Within ML-r2SCAN+rVV10 with HSE06 band edges, Pr on the Sc site (PrSc) in Sc$_2$TeSe$_2$ in Immm, no. 71 (under the most favorable growth conditions for the defect) (remark: further charges may be stable) is found to have an energy of defect formation with the Fermi level at the gap centre of 0.81 eV.